Properties predicted by machine learning for real and hypothetical materials (not calculations):

With ML-r²SCAN, we obtain for monoclinic Pt4ZnIr (Cm) a resistivity–mean free path product (ρλ) of 10.3 ×10⁻¹⁶ Ω m².
Calculations on tetragonal Rh8Fe21LaCa (P4/mmm) with ML-r²SCAN yield a volume-normalized absorption cross section of a small nanosphere in water (400–700 nm) of 12.8 μm²/μm³.
With ML-r²SCAN+rVV10, we obtain for AgTiPS5 (P-1) a splitting between the lowest and second-lowest conduction bands of 0.11 eV.
With ML-r²SCAN, we obtain for Ca2Ag4Mg3Ga (P-4m2) a spectral reflectance R(λ) at 633 nm of 83.5 %.
Calculations on triclinic Ge15H10O2 (P-1) with ML-r²SCAN yield a r²SCAN energy gap without spin-orbit interaction of 1.24 eV.
With ML-r²SCAN+rVV10 with HSE06 band edges, we obtain for an oxygen-for-selenium substitution in orthorhombic GeSe (Pnma) (in the growth limit that most favours this defect) (remark: further charges may be stable) a ΔE_f(q = +1) with the Fermi energy at the VBM of 1.48 eV.
Calculations on triclinic Rb2BaGeTeS3 (P1) with ML-r²SCAN+rVV10 and r²SCAN yield a conduction-band Fröhlich electron–phonon coupling constant of 3.05.
Calculations on monoclinic Mo2CuCrBa2O12 (Pc) (T/K = 300) with ML-r²SCAN yield a median heat-carrier lifetime of 3.88 ps.